glassy Ge16As29Te45S10 by ML-HSE06 (remark: a learned potential made the glass) -> predicted gap without tail states 1.49 eV
glassy Ge0.59La0.41O0.916N0.586 by ML-r2SCAN (remark: a learned potential made the glass) -> predicted gap with tail states 2.86 eV
glassy 23.5Al2O3·23.5Ta2O5·44.1SiO2·8.8TiO2 by ML-r2SCAN (remark: a learned potential made the glass) -> predicted gap with tail states 3.44 eV
glassy Ge21As10Se69 by ML-r2SCAN+D3 (remark: a learned potential made the glass) -> predicted gap without tail states 1.79 eV
glassy Ge21Te79 by ML-HSE06 (remark: a learned potential made the glass) -> predicted gap without tail states 1.24 eV
a-Sc0.52Si0.43Al0.05OxNy (N/(N+O) = 0.06) by ML-HSE06 (remark: a learned potential made the glass) -> predicted gap with tail states 4.88 eV
glassy Ge19As46Te35 by ML-HSE06 (remark: a learned potential made the glass) -> predicted gap without tail states 1.43 eV
amorphous Sb88Mg12 oxide by ML-HSE06 (remark: a learned potential made the glass) -> predicted gap with tail states 3.46 eV
amorphous Si82Ti18 oxynitride with 20% N by ML-r2SCAN (remark: a learned potential made the glass) -> predicted gap with tail states 2.17 eV
glassy Si11Sb23Se66 by ML-HSE06 (remark: a learned potential made the glass) -> predicted gap without tail states 2.10 eV
glassy Si0.61Al0.26Ta0.13O1.555N0.253 by ML-r2SCAN (remark: a learned potential made the glass) -> predicted gap with tail states 3.09 eV
glassy 43.1Al2O3·19.5Ta2O5·37.4TeO2 by ML-HSE06 (remark: a learned potential made the glass) -> predicted gap with tail states 4.35 eV
glassy Si0.61Ta0.39O1.764N0.287 by ML-r2SCAN (remark: a learned potential made the glass) -> predicted gap with tail states 2.88 eV
glassy Si0.84Ta0.16O1.266N0.543 by ML-r2SCAN (remark: a learned potential made the glass) -> predicted gap with tail states 2.44 eV
glassy Si0.97Sc0.03O1.812N0.116 by ML-r2SCAN (remark: a learned potential made the glass) -> predicted gap with tail states 4.25 eV
amorphous Si57Al22Ta21 oxide by ML-HSE06 (remark: a learned potential made the glass) -> predicted gap with tail states 4.98 eV
amorphous Al65Y28Sb7 oxide by ML-r2SCAN (remark: a learned potential made the glass) -> predicted gap with tail states 3.85 eV
amorphous Sb95Ta5 oxynitride with 31% N by ML-r2SCAN (remark: a learned potential made the glass) -> predicted gap with tail states 1.98 eV
glassy As16Se84 by ML-r2SCAN+D3 (remark: a learned potential made the glass) -> predicted gap without tail states 1.61 eV
amorphous As46Te54 by ML-HSE06 (remark: a learned potential made the glass) -> predicted gap without tail states 1.32 eV
glassy Ga12As7Se64S17 by ML-r2SCAN+D3 (remark: a learned potential made the glass) -> predicted gap without tail states 1.41 eV
amorphous Si59Al32Ta9 oxynitride with 34% N by ML-r2SCAN (remark: a learned potential made the glass) -> predicted gap with tail states 2.92 eV
glassy Si0.47Mg0.37Sr0.16O1.051N0.279 by ML-HSE06 (remark: a learned potential made the glass) -> predicted gap with tail states 4.21 eV
amorphous Si75Al14Ta11 oxynitride with 11% N by ML-HSE06 (remark: a learned potential made the glass) -> predicted gap with tail states 4.21 eV